Estimated by a model fitted to DFT

compound, theory, remark, work of separation [J/m²]
Ti5Se4 (110) [I4/m]/Ag2SiO3 (001) [P212121] junction, ML-predicted r2SCAN+rVV10, this method failed a lab check: work of separation, 1.45
Pt3Sn (111) in contact with AlN (10−10), ML-predicted r2SCAN+rVV10, this method failed its lab check, 2.47
Li (110) in contact with RhSi (110), ML-predicted r2SCAN+rVV10, "this method has passed no lab check, and failed one on pairs that react", 2.43
Nb3Au (100) [Pm-3n]/Nb3Al2C (100) [P4132] junction, ML-predicted r2SCAN+rVV10, -, 4.61
CuAu (101) in contact with TiB (210), ML-predicted r2SCAN+rVV10, "this method has passed no lab check, and failed one on pairs that react", 3.32
TbZn (111) [Pm-3m]/TiGa3 (101) [I4/mmm] junction, ML-predicted r2SCAN+rVV10, -, 2.93
Pcca BiGaO3(100) on R-3c AlF3(01-12), ML-predicted r2SCAN+rVV10, -, 1.2
Pnma SrNbO3(010) on Cmc21 Ca3Ti2O7(100), ML-predicted r2SCAN+rVV10, this method failed a lab check: work of separation, 3.08
As2Te3 (100) [C2/m]/ZnO (10-10) [P63mc] junction, ML-predicted r2SCAN+rVV10, -, 0.36
TmN (100) [Fm-3m]/InSb (100) [F-43m] junction, ML-predicted r2SCAN+rVV10, -, 0.75
CoGe2 (110) [Cmce]/FeCo (110) [Pm-3m] junction, ML-predicted r2SCAN+rVV10, -, 3.61
ThN (100) [Fm-3m]/NdTe (100) [Fm-3m] junction, ML-predicted r2SCAN+rVV10, -, 1.14